Machine-learning estimates, not calculations

gallium nitride (GaN), substitutional Y on the Ga site next to the Cr interstitial
functional: ML-predicted HSE
association energy for Y_Ga⁰ + Cr_i⁺² -> (Y_Ga-Cr_i)⁺² (positive if bound): 0.31 eV

rhombohedral LaAlO3 (R-3c), F on O's site next to Ti on La's site
functional: estimated HSE
association energy for F_O⁺¹ + Ti_La⁻¹ -> (F_O-Ti_La)⁰ (positive if bound): 0.39 eV

α-quartz germanium dioxide (P3_121, trigonal), substitutional Nb on the Ge site next to substitutional Ta on the Ge site
functional: ML-estimated HSE
association energy for neutral defects (positive if bound): 0.61 eV

Al2O3 (R-3c), I migration by the interstitial mechanism, corundum, charge -1
functional: ML-predicted r²SCAN
migration barrier: 1.38 eV

alpha-quartz SiO2 (P3221), Lu on Si's site next to S on O's site
functional: ML-predicted HSE
association energy for Lu_Si⁰ + S_O⁺¹ -> (Lu_Si-S_O)⁺¹ (positive if bound): 2.84 eV

gallium phosphide (GaP), substitutional Al on the Ga site next to substitutional Ti on the Ga site
functional: ML-predicted HSE
association energy for Al_Ga⁰ + Ti_Ga⁺¹ -> (Al_Ga-Ti_Ga)⁺¹ (positive if bound): 0 eV

4H-silicon carbide (P6_3mc, hexagonal), migration of the Zr_Si–V_Si pair, singly negative
functional: ML-predicted r²SCAN
migration barrier: 3.73 eV

baddeleyite (zirconia), substitutional In on the Zr site next to substitutional Y on the Zr site
functional: ML-HSE
remark: shallow levels aren't counted
charge-state transition level (-2/0) referenced to the VBM: 1.17 eV

bixbyite scandium oxide (Ia-3, cubic), Co diffusing interstitially, doubly positive
functional: estimated r²SCAN
migration barrier: 1.3 eV

germanium (Ge), Cu interstitial next to the Li interstitial
functional: ML-estimated HSE
remark: shallow levels aren't counted
charge-state transition level (0/+2) referenced to the VBM: 0.64 eV

aluminum nitride (AlN), substitutional Ba on the Al site next to substitutional P on the N site
functional: ML-HSE
remark: shallow levels aren't counted
charge-state transition level (+1/+2) referenced to the VBM: 1.16 eV

β-gallium oxide (C2/m, monoclinic), Nb diffusing interstitially, net charge +4
functional: ML-r²SCAN
migration barrier: 1.4 eV